A fitted model's guesses for real and hypothetical materials:

[ML-r²SCAN+rVV10] Fm-3m SrS(100) on Fdd2 PdF4(100) (remark: this method failed a lab check): work of separation (WoS) = 1.89 J m⁻²
[ML-r²SCAN+rVV10] MgAl2O4 (110) on a TiSe (10-10) substrate (remark: this method failed a lab check): work of separation (WoS) = 1.29 J m⁻²
[ML-r²SCAN+rVV10] MgGeN2 (100) on a RbTbS2 (10-11) substrate (remark: this method failed a lab check): work of separation (WoS) = 0.74 J m⁻²
[ML-r²SCAN+rVV10] PtTe2 (0001) on a trigonal Si3N4 (10-10) substrate (remark: this method failed a lab check): work of separation (WoS) = 0.74 J m⁻²
[ML-r²SCAN+rVV10] Na2S (110) on an YCuO2 (10-10) substrate (remark: this method failed a lab check): work of separation (WoS) = 0.72 J m⁻²
[ML-r²SCAN+rVV10] ScAl3 (100) on a Zr (10-10) substrate (remark: this method failed a lab check): work of separation (WoS) = 3.43 J m⁻²
[ML-r²SCAN+rVV10] Ca2SiO4 (010) on a Nb3Sn (111) substrate (remark: this method failed a lab check): work of separation (WoS) = 1.90 J m⁻²
[ML-r²SCAN+rVV10] SrHfO3 (010) on a SiO2 (100) (P4_12_12) substrate (remark: this method failed a lab check): work of separation (WoS) = 2.79 J m⁻²
[ML-r²SCAN+rVV10] hexagonal BN (0001) on a Ni3Se2 (01-12) substrate (remark: this method failed a lab check): work of separation (WoS) = 0.35 J m⁻²
[ML-r²SCAN+rVV10] ScSi (001) on a SnO2 (110) substrate (remark: this method failed a lab check): work of separation (WoS) = 2.12 J m⁻²
[ML-r²SCAN+rVV10] Ba2Nb5O9 (001) on a Ta2Ni (110) substrate, coincidence cell 4 (remark: this method failed a lab check): work of separation (WoS) = 2.93 J m⁻²
[ML-r²SCAN+rVV10] Fm-3m LaSe(100) on Fd-3m Ge(111), fit 3 (remark: this method failed a lab check): work of separation (WoS) = 1.67 J m⁻²
[ML-r²SCAN+rVV10] Pm-3m SmRh(111) on P-3m1 TiS2(0001) (remark: this method failed a lab check): work of separation (WoS) = 2.34 J m⁻²
[ML-r²SCAN+rVV10] SnO2 (100) on a MgH2 (100) substrate (remark: this method failed a lab check): work of separation (WoS) = 2.77 J m⁻²
[ML-r²SCAN+rVV10] MoSe2 (0001) on a RbAgO (110) substrate (remark: this method failed a lab check): work of separation (WoS) = 0.28 J m⁻²
[ML-r²SCAN+rVV10] CaZrO3 (001) on a CuInSe2 (110) substrate, coincidence cell 2 (remark: this method failed a lab check): work of separation (WoS) = 1.01 J m⁻²